About these data: all values are estimated by a machine-learned model of the named method and are neither calculated nor measured. Some random noise has been added.

With exchange and correlation described by ML-estimated r2SCAN, the impurity-modified work of separation for the Cu(111)/In2O3(01-12) (corundum structure) interface after the addition of 11.0 B atoms per square nanometre (remark: not checked against measurements) is 2.1 J/m².
Based on ML-estimated r2SCAN+rVV10, the work of separation after relaxation for the CuAu(101)/TaSi2(11-21) (C40 structure) interface after the addition of Cl at an areal density of 7.8 nm^-2 (remark: this method has passed no lab check, and failed one on pairs that react) is estimated at 0.4 J/m2.
Modelling the Sb(0001)/MoO2(010) (tugarinovite structure) stack with S at 2.00 monolayer coverage between the layers (remark: this method has passed no lab check, and failed one on pairs that react) with ML-estimated r2SCAN+rVV10, one finds that the work of separation (relaxed, with the impurity staying on whichever surface gives the lower energy) is 0.3 J/m2.
At the ML-estimated r2SCAN+rVV10 level, the relaxed separation work (lower of the values for leaving the impurity on the film or on the substrate) for Au(111) in contact with rock salt-type HfN(110) across an interface containing 6.2 S atoms per square nanometre (remark: this method has passed no lab check, and failed one on pairs that react) is 0.6 J/m².
For Nb(110) on Mo2C(111) (ζ-Fe2N structure) with 3.1e14 atoms/cm² of B trapped beneath the film (remark: this method has passed no lab check, and failed one on pairs that react), we find the ML-estimated r2SCAN+rVV10 relaxed work of separation (impurity left on the energetically preferred surface) to be 4.46 J/m².
